## Ca2PdCu (space group P21/m)
ML-r²SCAN results
interband ε_2 at 3 eV: 6.70

## YMg2Au2 (space group P-3m1)
ML-r²SCAN results
interband ε_2 at 3 eV: 8.9

## Y4Mn2Ir5 (space group Cmm2)
ML-r²SCAN results
interband ε_2 at 3 eV: 15.7

## AgK2 (space group P6_3/mmc, no. 194)
ML-r²SCAN results
interband ε_2 at 3 eV: 2.09

## Hf5MgTi8In6Ni (space group Immm)
ML-r²SCAN results
interband ε_2 at 3 eV: 13.8

## In6Ti5Zr (space group Cmmm, no. 65)
ML-r²SCAN results
interband ε_2 at 3 eV: 13.2

## Cu2Sc3Si4Ti (space group P4_2/mmc, no. 131)
ML-r²SCAN results
interband ε_2 at 3 eV: 13.5

## AgAuC2Pt6 (space group P6/mmm, no. 191)
ML-r²SCAN results
interband ε_2 at 3 eV: 11.6

## CaIn3Ta2 (space group R-3m, no. 166)
ML-r²SCAN results
interband ε_2 at 3 eV: 14.9

## AsPSnTi (space group I4/mmm, no. 139)
ML-r²SCAN results
interband ε_2 at 3 eV: 21.1

## NbP2Ti2 (space group P4/mbm, no. 127)
ML-r²SCAN results
interband ε_2 at 3 eV: 13.5

## C2Mg6NdSb5 (space group I4/mmm, no. 139)
ML-r²SCAN results
interband ε_2 at 3 eV: 13.2

## AlBi12O20 (space group I23, no. 197)
ML-r²SCAN results
interband ε_2 at 3 eV: 1.01

## LaPbPt5 (space group P4/mmm, no. 123)
ML-r²SCAN results
interband ε_2 at 3 eV: 15.7

## ThAl2 (space group Fd-3m)
ML-r²SCAN results
interband ε_2 at 3 eV: 15.4

## As2Ni4Y (space group R-3m, no. 166)
ML-r²SCAN results
interband ε_2 at 3 eV: 8.9

## Sc2Al3Ga9Rh10 (space group P-42m)
ML-r²SCAN results
interband ε_2 at 3 eV: 12.8

## GeHo2Rh2 (space group P4/mbm, no. 127)
ML-r²SCAN results
interband ε_2 at 3 eV: 14.1

## Ba4Bi4PdPt (space group P-62m, no. 189)
ML-r²SCAN+rVV10 results
interband ε_2 at 3 eV: 9.9

## InLa5 (space group P2_1, no. 4)
ML-r²SCAN results
interband ε_2 at 3 eV: 8.9

## MnSe3Y (space group Pnma, no. 62)
ML-r²SCAN results
interband ε_2 at 3 eV: 7.9

## GaSc4Zn3 (space group R-3m, no. 166)
ML-r²SCAN results
interband ε_2 at 3 eV: 13.4

## AgAu4La5 (space group P4/mmm, no. 123)
ML-r²SCAN results
interband ε_2 at 3 eV: 5.30

## BaGaRhZn2 (space group P4/mmm, no. 123)
ML-r²SCAN results
interband ε_2 at 3 eV: 15.4